Neural-network predictions for possibly hypothetical materials (not first-principles results):

- Cu3NbS4(110) (P-43m) with a Cs2HgO2(101) (I4/mmm) overlayer: ML-r2SCAN+rVV10 with HSE06 band edges valence offset (film less substrate) -0.36 eV
- amorphous Ta68Fe32 oxide: ML-r2SCAN+rVV10 (remark: a learned potential made the glass) formation energy -2.83 eV/atom
- NaIr2Lu (space group Fm-3m), (110) surface: ML-r2SCAN+rVV10 work function 3.51 eV
- CuMn3O4 (space group No. 65): ML-r2SCAN+U bulk modulus 150 GPa
- In0.3125Al0.5625Ga0.125N/In0.1875Al0.8125N on Al0.625Ga0.375N(0001): ML-HSE06 + SOC (remark: this method failed a lab check) electron barrier from the first layer into the second 0.65 eV
- Lu2O6W (space group No. 19), hydrogen in an interstitial position: ML-HSE (remark: further charges may be stable) transition level above valence band (0/-1) 4.60 eV
- Cs2Te (cesium telluride) (space group No. 62), tellurium-site fluorine: an ML model of the study of a defect (r2SCAN+rVV10, against HSE06's band edges) (remark: further charges may be stable) defect's formation energy in mid-gap, under the growth that favours it 0.41 eV
- Be4PoTe3 (space group No. 31): ML-r2SCAN+rVV10 (remark: without LO-TO splitting) highest zone-center phonon frequency 539 cm⁻¹
- Mg2InVO6 (space group R3), at 300 K: ML-r²SCAN isotopically pure lattice thermal conductivity 5.2 W/(m K)
- CGe2O9Ra3 (space group No. 59): ML-HSE (remark: without LO-TO splitting) highest zone-center phonon frequency 1341 cm⁻¹
- AuCa3Y3 (space group No. 44), neutral yttrium monovacancy, Y-rich: ML-r²SCAN formation energy 1.29 eV
- Bi2Ge3O9 (space group P63/m): ML-r2SCANh (remark: without LO-TO splitting) highest zone-center phonon frequency 910 cm⁻¹
- Cu3I6LiPt2 (space group No. 1): ML-r²SCAN (remark: without LO-TO splitting) highest zone-center phonon frequency 286 cm⁻¹
- HfGeTe4(010) (Cmc2_1) on SrCaGe(001) (Pnma): ML-r2SCAN+rVV10 (remark: this method failed a lab check) work of separation 0.92 J/m²
- BaHf0.25Ti0.75O3/Ba0.5Pb0.5Zr0.75Ge0.25O3 on YScO3(001): an ML model of a dielectric-dependent hybrid + SOC (remark: this method failed a lab check) electron barrier from the first layer into the second 1.40 eV
- GaAs/GaN on ZnO(0001): ML-HSE06 + SOC (remark: this method failed a lab check) hole barrier from the first layer into the second 0.91 eV
- C2K3Ni6 (space group No. 58): ML-r²SCAN formation energy 0.19 eV per atom
- MnN4Y2Zr (space group No. 10): ML-r²SCAN formation energy -1.58 eV per atom
- Ca3Si2O7 (tricalcium disilicate) (space group No. 14), silicon-site aluminum: an ML model of the study of a defect (r2SCAN, against HSE06's band edges) (remark: further charges may be stable) defect's formation energy in mid-gap, under the growth that favours it 0.21 eV
- LaAl0.75Y0.25O3–AgTa0.75Sb0.25O3 heterointerface, pseudomorphic on PbGeO3(001): an ML model of a dielectric-dependent hybrid + SOC (remark: this method failed a lab check) electron barrier from the first layer into the second -2.35 eV
- LaNi6Si2Zn9 (space group No. 191): ML-r²SCAN shear modulus 56 GPa
- CaRuSb2Te6 (space group No. 2): ML-evGW0 predicted band gap 0.67 eV
- melt-quenched amorphous Si0.91H0.09 (1.818 g/cc): ML-r²SCAN (remark: a learned potential made the glass) static dielectric constant 12.5
- OsRh3(0001) slab (space group No. 194): ML-r²SCAN adsorption energy of NH3 by r2SCAN -1.10 eV